# Learned estimates of DFT results for known or invented materials (not simulated directly)

1. Si/Si0.46875Ge0.53125, (001) orientation, at the in-plane lattice constant of Si0.875Ge0.125: ML-HSE06 + spin-orbit coupling (remark: this method failed a lab check) barrier height for holes going from Si to Si0.46875Ge0.53125 -0.50 eV